These calculated values have been blurred a little, so none is exact.

With the approximate r2SCAN functional, the segregation energy E_seg from the In0.25Ga0.75As interior for the In0.25Ga0.75As/GaAs(001) heterostructure with an interfacial As atom replaced by O (0.78×10¹⁴ per cm²) works out to 0.1 eV.
For indium hopping between interstitial positions in trigonal germanium oxide (GeO2) (P3121, α-quartz, q = +3), the migration energy along [0 0 1] expected from approximate HSE06 is 0.50 eV.
Evaluating the segregation energy E_seg from the GaN interior for the In0.25Ga0.75N/GaN(0001) heterostructure with an interfacial N atom replaced by Sb (0.71×10¹⁴ per cm²) with approximate r2SCAN gives about -0.9 eV.
With approximate r2SCAN, the (0/-) CTL above the VBM for a phosphorus–chlorine defect pair (P_S–Cl_S) in 2H-molybdenum(IV) sulfide is 1.07 eV.
Approximate r²SCAN+rVV10 with HSE06 band edges puts the hole Schottky barrier for 1L SnS2 on an Ag(111) electrode (remark: this method failed a lab check: a barrier's change between two contacts, against spectra) at 2.16 eV.
Modelling Ir alloyed with Sn (T = 800 K) with approximate r2SCAN, one finds that the grain-boundary segregation free energy ΔG_seg is -1.06 eV.
Next is P-4m2 AlGaAs2(001) [zincblende (100)] on P-3m1 TiS2(0001), where approximate r²SCAN+rVV10 with HSE06 band edges puts the valence band offset Ev(AlGaAs2) − Ev(TiS2) at 0.45 eV.
Checked the approximate HSE06 pairing energy for (Al_Zn–F_O) (q = +2) formed from Al_Zn (q = +1) + F_O (q = +1) (positive = bound) for a fluorine–aluminum defect pair (F_O–Al_Zn) in zincite (zinc monoxide) and got -0.79 eV.
[approximate r²SCAN with HSE06 band edges] The electron Schottky barrier for NiGe on InP(110) (remark: this method failed a lab check: a barrier's change between two contacts on one III–V crystal; this method failed a lab check: a barrier's change between two nitrides or other such compounds on Si or Ge) is 0.1 eV.
The approximate r2SCAN prediction for the (+/0) CTL above the VBM of P on Ge's site next to a vacancy of Si in zinc-blende SiGe (F-43m, an ordered alloy) is about 0.2 eV.
Note that the approximate r²SCAN with HSE06 band edges hole Schottky barrier for the β-Ga2O3(100)/ScRh3 interface (remark: this method failed its lab check) is 3.72 eV.
